# A fitted model's guesses (not first-principles results)

ML-r²SCAN+rVV10 predicts that CuInTe2(001) grown on SnO2(100) (remark: this method failed a lab check) has a work of separation of 0.69 J/m2.

ML-DFT-r2SCAN predicts that a V3Ti electrode on a-Al2O3 (remark: a learned potential made the glass; this method failed a lab check) has a WF_eff of 3.76 eV.